Approximate values from a learned model for possibly hypothetical materials

We ran ML-r2SCAN on FePt2N (space group P4/nmm) and found that its shear modulus of elasticity is 70 GPa.

We ran ML-r2SCAN+rVV10 on amorphous In13Ge26As61 (remark: a learned potential made the glass) and found that its Young's modulus E is 46.5 GPa.